Predictions of a model fitted to DFT for real and hypothetical materials (not calculations):

* amorphous As$_{16}$Ge$_{28}$Te$_{56}$: ML-r2SCAN with HSE06's shift (remark: a learned potential made the glass; this method failed a lab check) estimated Tauc gap 0.59 eV
* barium thorium gold antimonide (Ba$_3$Th$_3$Au$_6$Sb$_8$) in R3, no. 146: ML-r²SCAN electronic permittivity by r2SCAN 20.2
* GaGeSe bilayer: ML-r2SCAN+rVV10 (remark: this method failed a lab check) work of separation 0.251 J/m²
* amorphous In$_2$O$_3$-HfO$_2$-ZrO$_2$ (30.1 mol% HfO$_2$ and 19.5 mol% ZrO$_2$, balance In$_2$O$_3$): ML-r2SCAN with HSE06's shift (remark: a learned potential made the glass; this method failed a lab check) estimated Tauc gap 3.08 eV
* C$_{16}$H$_{16}$ClNO$_2$ in P$\bar{1}$, no. 2: ML-r2SCAN+rVV10 hole mass 10.3 m_e
* Ho$_6$W$_6$Au$_9$C$_4$S$_6$(112) slab in I4/mmm, no. 139: ML-r²SCAN work function 4.04 eV
* Cd$_2$SnSiN$_4$(110) slab in Pmn2$_1$, no. 31: ML-r2SCAN+rVV10 ionization energy 4.89 eV
* silver iron indium sulfide (Ag$_2$FeInS$_4$) in P2$_1$, no. 4: ML-r²SCAN estimated band gap 0.89 eV
* CuZn(110) on Ta2O5(110) (B-type pentoxide structure): ML-r2SCAN+rVV10 (remark: this method failed a lab check) work of separation 0.89 J/m²
* intermetallic Ba$_2$Sr$_2$In in I4/mmm, no. 139: ML-r²SCAN shear modulus 8.8 GPa
* amorphous MgO-Y$_2$O$_3$-SiO$_2$ (32.6 mol% SiO$_2$ and 16.3 mol% Y$_2$O$_3$, balance MgO): an ML model of a learned potential density 3.64 g/cm³
* zinc(II) selenide in F$\bar{4}$3m, no. 216, Fe-on-Zn substitution (FeZn): ML-HSE06 (remark: further charges may be stable) transition level above valence band (0/-1) 2.42 eV
* bcc tungsten, dilute-limit Mo incorporation: ML-r²SCAN heat of solution from its element -0.11 eV
* YPtSb(110) contacted by MnPt(101): ML-r2SCAN+rVV10 with HSE06 band edges (remark: this method failed a lab check) electron barrier 0.64 eV
* amorphous Hf$_{0.87}$Si$_{0.13}$O$_x$N$_y$ (N/(N+O) = 0.17): ML-r²SCAN (remark: a learned potential made the glass) static dielectric constant 18.7
* Ho$_3$Si$_7$AsRu$_8$Rh$_6$ in P4mm, no. 99: ML-r²SCAN formation energy -0.88 eV/atom
* Ce(001)/Nb$_2$O$_5$(111) interface: ML-r2SCAN+rVV10 (remark: this method failed a lab check) work of separation 2.57 J/m²
* Cu23BeAl8 in Fm-3m: ML-r²SCAN bulk modulus 150 GPa
* ruthenium aluminum silicide (Ru$_4$AlSi$_3$) in R$\bar{3}$m, no. 166, (0001) facet: ML-r²SCAN surface energy 2.34 J/m2
* Pb$_3$Ca$_3$(SeO$_6$)(PO$_4$)$_2$ in P321, no. 150: ML-r²SCAN (remark: without LO-TO splitting) highest zone-center phonon frequency 1056 cm-1
* La$_2$MoRhV$_2$O$_2$ in P$\bar{4}$m2, no. 115: ML-r²SCAN plasma frequency 2.92 eV
* boron trioxide in C2/m, no. 12: ML-HSE06 electronic permittivity 2.53
* C14H12CdO8S in P2/c: ML-r2SCAN+rVV10 formation energy -0.47 eV/atom
* amorphous P$_{0.66}$Mg$_{0.34}$O$_x$N$_y$ (N/(N+O) = 0.27): ML-r2SCAN+rVV10 (remark: a learned potential made the glass) formation energy -2.17 eV/atom
* tantalum titanium germanide (TaTiGe) in Amm2, no. 38: ML-HSE06 estimated band gap 0.00 eV
* CuHgOI in Pna2$_1$, no. 33: ML-r²SCAN electronic permittivity by r2SCAN 6.71
* intermetallic Sc$_3$Al$_3$Ga$_8$ in Immm, no. 71, neutral Al-site vacancy (VAl), Al-rich growth conditions: ML-r²SCAN formation energy 0.02 eV
* NdSO3 in Pnma: ML-HSE06, on the structure from r2SCAN+U electronic permittivity 3.61
* CsB$_4$O$_6$ in P$\bar{3}$, no. 147, B vacancy (V$_{\mathrm{B}}$) diffusion, ion charge: 3, path: the easiest: ML-r2SCAN on a learned potential's paths migration barrier 1.83 eV
* strontium titanium iron nitride (Sr$_6$Ti$_3$Fe$_2$N$_8$) in P6$_3$/m, no. 176, (21$\bar{3}$0) facet: ML-r²SCAN work function 2.30 eV
* amorphous ZrO$_2$-Al$_2$O$_3$-GeO$_2$ (22 mol% Al$_2$O$_3$ and 9.8 mol% GeO$_2$, balance ZrO$_2$): ML-r2SCAN+rVV10 (remark: a learned potential made the glass) Young's modulus 139 GPa
* Al(111)/ZnWO$_4$(010) interface: ML-r2SCAN+rVV10 with HSE06 band edges electron barrier 0.28 eV